SnBeAg2Te4 (space group I-4), V_{Te} center by ML-DD-RSH-CAM (remark: further charges may be stable) → (+/0) defect level above the top of the valence band 0.14 eV
Sb2AsS2 (space group C2/m), F_{S} center by ML-HSE06 (remark: further charges may be stable) → (+/0) defect level above the top of the valence band 0.64 eV
CuSbS3 (space group R-3), Mg_{Cu} center by ML-HSE06 (remark: further charges may be stable) → (+/0) defect level above the top of the valence band 0.82 eV
AlInMnS4 (space group I-4), In_{i} center by ML-r²SCAN with HSE06 band edges (remark: further charges may be stable) → (+/0) defect level above the top of the valence band 2.81 eV
AlCdSbS (space group R3m), Si_{Al} center by ML-HSE06 (remark: further charges may be stable) → (+/0) defect level above the top of the valence band 1.03 eV
PtLi2Se2 (space group Cmc21), Pt_{i} center by ML-HSE06 (remark: further charges may be stable) → (+/0) defect level above the top of the valence band 0.63 eV
MoWSe4 (space group P-6m2), Cr_{W} center by ML-r²SCAN+rVV10 with HSE06 band edges (remark: further charges may be stable) → (+/0) defect level above the top of the valence band 0.16 eV
high-temperature WLa2O6, F_{O} center by ML-r²SCAN with HSE06 band edges (remark: further charges may be stable) → (+/0) defect level above the top of the valence band 3.58 eV
MgEr2Se4 spinel, Mn_{Mg} center by ML-HSE06 (remark: further charges may be stable; 4f levels left out) → (+/0) defect level above the top of the valence band 0.01 eV
TeSe2 (space group R-3m), Sb_{Se} center by ML-r²SCAN+rVV10 with HSE06 band edges (remark: further charges may be stable) → (+/0) defect level above the top of the valence band 0.25 eV
La5O2NS4 (space group C2/m), F on O's site by ML-HSE06 (remark: further charges may be stable) → (+/0) defect level above the top of the valence band 2.19 eV
BeCdO2 (space group Pna21), Be_{i} center by ML-HSE06 (remark: further charges may be stable) → (+/0) defect level above the top of the valence band 2.96 eV
Al2Sr3As4 (space group C2/c), Al_{As} center by ML-DD-RSH-CAM (remark: further charges may be stable) → (+/0) defect level above the top of the valence band 0.47 eV
Al3ScN4 (space group Cm), Zr_{Sc} center by ML-r²SCAN with HSE06 band edges (remark: further charges may be stable) → (+/0) defect level above the top of the valence band 4.31 eV
SrSO4 (space group I41/a), V_{O} center by ML-DD-RSH-CAM (remark: further charges may be stable) → (+/0) defect level above the top of the valence band 3.80 eV
HfSe2 (space group P-3m1), Br_{Se} center by ML-HSE06 (remark: further charges may be stable) → (+/0) defect level above the top of the valence band 1.14 eV
Sc2S3 (space group P21/c), Zr_{Sc} center by ML-HSE06 (remark: further charges may be stable) → (+/0) defect level above the top of the valence band 2.12 eV
paralaurionite (PbOHCl), C_{O} center by ML-r²SCAN+rVV10 with HSE06 band edges (remark: further charges may be stable) → (+/0) defect level above the top of the valence band 2.13 eV
Sn2ZnO5 (space group Cmcm), Al_{Sn} center by ML-HSE06 (remark: further charges may be stable) → (+/0) defect level above the top of the valence band 0.53 eV
PbSiO4 (space group Cmmm), Si on Pb's site by ML-r²SCAN with HSE06 band edges (remark: further charges may be stable) → (+/0) defect level above the top of the valence band 0.62 eV
RaO (space group P63/mmc), S_{O} center by ML-r²SCAN with HSE06 band edges (remark: further charges may be stable) → (+/0) defect level above the top of the valence band 0.48 eV
InMg2AgSe4 (space group I-42m), Co_{Mg} center by ML-HSE06 (remark: further charges may be stable) → (+/0) defect level above the top of the valence band 0.01 eV
RbKS (space group Pnma), Eu on K's site by ML-DD-RSH-CAM (remark: further charges may be stable) → (+/0) defect level above the top of the valence band 4.39 eV
Lu2SiO5 (space group C2/c), Zr_{Lu} center by ML-HSE06 (remark: further charges may be stable) → (+/0) defect level above the top of the valence band 5.42 eV